Rough figures, taken from calculations and perturbed at random

approximate HSE06 hybrid DFT gives S substituting for As adjacent to Te substituting for As (S_As–Te_As) in zincblende GaAs [F-43m] (remark: the host may rearrange around S_As–Te_As(0)) a binding energy for n-type limit, EF = Ec (> 0 is attractive) of 0.1 eV. approximate HSE06 hybrid DFT predicts that As substituting for N adjacent to a N interstitial (As_N–N_i) in wurtzite GaN (remark: As_N–N_i(+3) has rearranged away from the named sites) has an ε(3+/+) − Ev of 1.47 eV. approximate HSE06 hybrid DFT predicts that C substituting for O adjacent to La substituting for Zr (C_O–La_Zr) in monoclinic ZrO2 [P21/c] has a binding energy for C_O²⁻ + La_Zr⁻ → (C_O–La_Zr)³⁻ (> 0 is attractive) of -0.84 eV. approximate HSE06 hybrid DFT gives N substituting for O adjacent to Sr substituting for La (N_O–Sr_La) in A-type La2O3 a binding energy for N_O⁰ + Sr_La⁻ → (N_O–Sr_La)⁻ (> 0 is attractive) of 0.1 eV. approximate HSE06 hybrid DFT predicts that Al substituting for Zn adjacent to Mg substituting for Zn (Al_Zn–Mg_Zn) in zincite (ZnO) has a binding energy for neutral pair from neutral constituents (> 0 is attractive) of 0.33 eV. approximate HSE06 hybrid DFT predicts that C substituting for O adjacent to a Li interstitial (C_O–Li_i) in beta-Ga2O3 (remark: the host may rearrange around C_O–Li_i(+3); the host may rearrange around C_O–Li_i(+4)) has an ε(4+/3+) − Ev of 1.62 eV. approximate r2SCAN meta-GGA gives Ag migration by the interstitial mechanism in SnO [P4/nmm] (tetragonal, charge +1) an energy barrier for migration within the (0 0 1) plane of 0.52 eV. approximate HSE06 hybrid DFT gives C substituting for P adjacent to a H interstitial (C_P–H_i) in cubic InP [F-43m] a binding energy for neutral pair from neutral constituents (> 0 is attractive) of 2.4 eV.